About these data: all values are estimated by a machine-learned model of the named method and are neither calculated nor measured. Some random noise has been added.

ML-r2SCAN film-substrate work of separation (including relaxation, with the impurity remaining on the surface where it is more stable) for Mo(110) in contact with tetragonal zirconia-type ZrO2(101) across an interface containing a sheet density of 7.3e14 F atoms per cm² (remark: not checked against measurements): 1.4 J/m².
Q: What is the ML-r2SCAN+rVV10 work of separation (relaxed, with the impurity staying on whichever surface gives the lower energy) for an overlayer of Cd(0001) on NiGe(111) (MnP structure) with 0.55 ML of C at the buried interface (remark: this method has passed no lab check, and failed one on pairs that react)? A: about 0.48 J/m2.
At the ML-r2SCAN level, the interfacial work of separation (both surfaces relaxed, impurity retained by the one that binds it more strongly) for Sn(100) deposited over O at a coverage of 0.83 ML on Al-ended V2AlC(0001) (211 MAX structure) (remark: not checked against measurements) is about 0.1 J/m².
Q: What is the ML-r2SCAN+rVV10 relaxed work of separation (impurity left on the energetically preferred surface) for Ag(111)/MgAl2O4(001) (spinel structure) with an amount of Zr equivalent to 2/3 ML between film and substrate (remark: this method failed a lab check: a work of adhesion's change between two substrates)? A: 1.6 J/m².
The predicted work of separation (relaxed separated slabs minus the joined interface, per unit area, with the impurity on its preferred side) for Ag(001) on Ti-ended Mn5Si3-type Ti5Si3(0001) with N at a coverage of 2/3 ML between them (remark: this method has passed no lab check, and failed one on pairs that react), using ML-r2SCAN+rVV10, is 0.76 J/m².
For the Sn(100)/ε-TaN-type TaN(10-11) boundary decorated with Mn at a dose of 1.4e15 cm^-2 (remark: this method has passed no lab check, and failed one on pairs that react), we find the ML-r2SCAN+rVV10 relaxed separation work to be about 3.7 J/m2.
The ML-r2SCAN+rVV10 functional places the relaxed work of separation (impurity left on the energetically preferred surface) for an overlayer of Sn(100) on lithium niobate-type LiNbO3(11-20) with C at 4.9 atoms per nm² at the buried interface (remark: this method failed a lab check: a work of adhesion's change between two substrates) at 0.39 J/m².
Within the ML-r2SCAN+rVV10 approximation, the relaxed interfacial work of separation for Ti-ended Ti2AlC(0001) (211 MAX structure) covered first with 5.2e14 atoms/cm² of C and then with Ca(111) (remark: this method has passed no lab check, and failed one on pairs that react) takes the value 3.1 J/m².
The relaxed interfacial work of separation for the Os(0001)/Nb2O5(110) (B-type pentoxide structure) stack with 10.9 F atoms per square nanometre between the layers (remark: not checked against measurements), according to ML-r2SCAN, is about 0.9 J/m².
Property: film-substrate work of separation (including relaxation, with the impurity remaining on the surface where it is more stable); system: Ru(0001) deposited over F at a dose of 7.4e14 cm^-2 on PbO(001) (litharge structure) (remark: this method failed a lab check: a work of adhesion's change between two substrates); ML-r2SCAN+rVV10 value: 0.9 J/m².
According to ML-r2SCAN+rVV10, the work of separation (relaxed separated slabs minus the joined interface, per unit area, with the impurity on its preferred side) for a film of Au(111) on Nb-ended aluminium diboride-type NbB2(0001) with F at 8.0 atoms per nm² at the interface (remark: this method has passed no lab check, and failed one on pairs that react) equals 1.2 J/m².
In the ML-r2SCAN description of a film of Au(001) on GeO2(100) (rutile structure) with Cl at 1/3 monolayer coverage at the interface (remark: not checked against measurements), the relaxed work of separation is 0.08 J/m2.
Checked the ML-r2SCAN+rVV10 work of separation (relaxed, with the impurity staying on whichever surface gives the lower energy) for the Ti(0001)/Al-ended Ti2AlC(0001) (211 MAX structure) interface with O impurities at 8.9e14 cm⁻² (remark: this method has passed no lab check, and failed one on pairs that react) and got 1.9 J/m2.
With the ML-r2SCAN+rVV10 functional, the work of separation (relaxed separated slabs minus the joined interface, per unit area, with the impurity on its preferred side) for Sn(100) bonded to wurtzite-type GaN(10-10) with P at an areal density of 10.4 nm^-2 in between (remark: this method failed its lab check) works out to 0.7 J/m².
Property: work of separation (relaxed separated slabs minus the joined interface, per unit area, with the impurity on its preferred side); system: the Al3Sc(111)/B-ended aluminium diboride-type VB2(0001) boundary decorated with N at a dose of 3.5e14 cm^-2 (remark: this method has passed no lab check, and failed one on pairs that react); ML-r2SCAN+rVV10 value: 2.6 J/m².
We report the ML-r2SCAN relaxed work of adhesion for Ru(0001) deposited over 9.1 Cl atoms per square nanometre on β-silicon nitride-type Si3N4(10-10) (remark: not checked against measurements) as 0.5 J/m2.
Density functional theory with ML-r2SCAN+rVV10 puts the relaxed separation energy per unit area for the Cd(0001)/MnP-type NiGe(111) boundary decorated with 1/3 ML of N (remark: this method has passed no lab check, and failed one on pairs that react) at 1.0 J/m2.
